Machine-learning estimates, not calculations

[estimated r²SCAN+rVV10] film of lutetium(10-11) (P63/mmc) on Nb6C5(11-1) (C2/m): ideal work of separation (W_sep) = 4.13 J/m2
[estimated r²SCAN+rVV10] Re-ended rhenium diboride (0001) covered by rhodium(001) (remark: this method has passed no lab check, and failed one on pairs that react): separation work = 6.05 J/m2
[estimated r²SCAN+rVV10] film of calcium(100) (Fm-3m) on NbPd3(112) (I4/mmm): ideal work of separation (W_sep) = 2.28 J/m2
[estimated r²SCAN+rVV10] film of yttrium oxyfluoride (0001) (R-3m) on barium fluoride (111) (Fm-3m): ideal work of separation (W_sep) = 0.52 J/m2